Properties predicted by machine learning for materials that may not exist (not simulated directly)

- V(100) [Im3̄m]/GaSb(110) [F4̄3m] interface: ML-r2SCAN+rVV10 with HSE06 band edges (remark: this method failed a lab check) electron barrier 0.49 eV
- Si0.90625Ge0.09375/MgS0.5625Te0.4375 on In0.625Al0.375As(001): ML-HSE06 + SOC (remark: this method failed a lab check) hole barrier from the first layer into the second 1.01 eV
- AsBr₆CuTl (No. 5): ML-r2SCAN+rVV10 hole mass 2.48 m_e
- (100)-oriented BaBiInTe₄ surface (No. 125), from the bulk band edges: ML-r2SCAN+rVV10 ionization energy 5.46 eV
- K(110) in contact with scheelite-type CaMoO₄(001): ML-r2SCAN+rVV10 with HSE06 band edges electron barrier 0.21 eV
- β-(AlₓGa₁₋ₓ)₂O₃ (x = 0.375)/β-Al₁.₅In₀.₂₅Ga₀.₂₅O₃ (substrate: β-Al₀.₇₅Ga₁.₂₅O₃(001)): an ML model of a dielectric-dependent hybrid + SOC (remark: this method failed a lab check) electron barrier from the first layer into the second 0.20 eV
- ZrMo₂(111) [Fd3̄m]/AgScO₂(011̄2) [R3̄m] junction: ML-r2SCAN+rVV10 (remark: this method failed a lab check) work of separation 2.92 J/m²
- crystalline Ta₃HfC₄ deposited on amorphous Al₂O₃, interfacial oxygen 4.5 nm⁻²: ML-r²SCAN (remark: a learned potential made the glass) unrelaxed work of separation 2.55 J/m²